Task: estimate the ML-r²SCAN result for La2TeO6 (P321).
Answer: electron effective mass m* 0.80 mₑ

Task: estimate the ML-r2SCAN+rVV10 result for Rb2LiO2 (I4/mmm, #139).
Answer: ΔEf -1.27 eV atom⁻¹

Task: estimate the ML-r2SCAN with HSE06 band edges result for RhSb deposited on ZnS(001) (remark: this method failed a lab check).
Answer: electron Schottky barrier 1.76 eV

Q: What does ML-r²SCAN give for the (001) surface of Sc5Ti5Al4B24 (Immm)?
A: The vacuum work function is 4.13 eV.

Q: What does ML-r²SCAN give for Sc4Zr3O12 (P-1, #2) (remark: without LO-TO splitting)?
A: The highest phonon wavenumber at q = 0 (without LO–TO splitting) is 741 cm⁻¹.

Q: What does ML-r²SCAN give for a-Ge12In5Se65Te18 (remark: a learned potential made the glass)?
A: The static relative permittivity εr is 13.8.

Task: estimate the ML-r²SCAN result for the interchange of one Se atom and one Sn atom in TiSnSe2 (P-6m2, #187) (charge: 0).
Answer: formation energy of a close antisite pair 2.16 eV

Task: estimate the ML-r²SCAN result for KMnW2O8 (C2/c).
Answer: average lattice thermal conductivity κL at 300 K without isotope scattering (Boltzmann transport equation, r2SCAN) 2.58 W/m·K

Q: What does ML-r²SCAN give for a-Zn0.4In0.34Al0.26O1.3 (remark: a learned potential made the glass)?
A: The static relative permittivity εr is 12.7.

Task: estimate the ML-r2SCAN+rVV10 with HSE06 band edges result for Ccce AuSn4(010) on P42/mnm MgSb2O6(100) (remark: this method failed a lab check).
Answer: electron Schottky barrier -0.09 eV

Q: What does ML-r²SCAN give for Mg7Pt6 (R-3m, #166)?
A: The bulk modulus K is 112 GPa.

Q: What does ML-r2SCAN+rVV10 give for rhombohedral KLaO2(10-14)/cubic GaSb(110) (remark: this method failed a lab check)?
A: The work of separation W_sep is 0.45 J m-2.